# A fitted model's guesses

[ML-r2SCAN meta-GGA] amorphous Si43Zr29Cu28 oxide (remark: a learned potential made the glass): static relative permittivity = 10.1
[ML-r2SCAN meta-GGA] Ga5Ge9As21Se65 glass (remark: a learned potential made the glass): static relative permittivity = 10.1